1. tetragonal Ag2Cu3Lu3Ba4S11(101) surface (P-4, #81): ML-r²SCAN+D4 valence band maximum below the vacuum level 4.31 eV
2. orthorhombic InLi3N2(001) surface (Cmce, #64): ML-DFT (r2SCAN) valence band maximum below the vacuum level 3.66 eV